Estimated by a model fitted to DFT

Compound	Case	Functional	Result
polar orthorhombic HfO2	extra, interstitial C atom paired with an extra, interstitial Cr atom	surrogate HSE06	pair binding energy (C_i(+1) + Cr_i(+1) → C_i–Cr_i(+2)) 0.83 eV
crystalline InGaZnO4, with Ga and Zn ordered in rows	Lu_In-Re_Zn complex	ML-HSE06	defect-pair binding energy for Lu_In(0) + Re_Zn(+1) → Lu_In–Re_Zn(+1) 0.1 eV